Estimated by a model fitted to DFT

ML-predicted r2SCAN+rVV10 predicts that P4/mmm TaRu(110) on P63/mmc Sr(10-10) has a work of separation per unit area of 2.15 J/m².

ML-predicted r2SCAN+rVV10 gives Ti5Si3 (0001) [P6_3/mcm]/V (110) [Im-3m] a work of separation per unit area of 4.52 J/m².